crystal & space group & theory & electron effective mass [m_0] \\
\hline
Ca11CdO12 & P4/mmm & ML-r²SCAN & 0.49 \\
MnSnTeO6 & P321 & ML-r²SCAN & 0.32 \\
KCu3Te2 & C2/m & ML-r²SCAN & 0.230 \\
beryllium manganese selenide Be$_{3}$MnSe$_{4}$ & P$\bar{4}$3m & ML-r2SCAN+rVV10 & 1.05 \\
AgO$_{4}$Se & P$\bar{3}$ & ML-r2SCAN, without spin-orbit coupling, over all directions & 4.1 \\
trirutile CoO$_{6}$Sb$_{2}$ & - & ML-r2SCAN+U & 0.29 \\
Br$_{2}$Cl$_{2}$NaTl & P6$_{3}$22 & ML-r2SCAN+rVV10 & 0.55 \\
scandium lithium tin sulfide ScLiSnS$_{3}$ & P$\bar{1}$ & ML-r²SCAN & 0.76 \\
bismuth scandium oxide BiScO$_{4}$ & Cmmm & ML-r2SCAN+rVV10 & 0.29 \\
Ca$_{3}$GaS$_{3}$Se$_{3}$Tl & C2 & ML-r2SCAN+rVV10 & 0.46 \\
Ba2SrPb2O7 & I4/mmm & ML-r²SCAN & 0.32 \\
tin selenide SnSe & F$\bar{4}$3m & ML-r2SCAN+rVV10 & 0.35 \\
BrMg$_{2}$N & Pna2$_{1}$ & ML-r²SCAN & 0.276 \\
ILi$_{2}$O$_{6}$Sc & R3 & ML-r²SCAN & 0.90 \\
potassium radium plutonium sulfide K$_{2}$RaPuS$_{4}$ & P2/m & ML-r2SCAN+rVV10 & 10.1 \\
Br$_{2}$Mg$_{4}$N$_{2}$Nd$_{4}$O$_{3}$P$_{2}$ & P$\bar{1}$ & ML-r²SCAN & 0.92 \\